- PdSe4 (Pmna): ML-r2SCAN+rVV10 elastic constant (C66) 9.0 GPa
- ScMg$_{2}$CBi (F$\bar{4}$3m): ML-r2SCAN meta-GGA permittivity at 633 nm (ε1) 13.6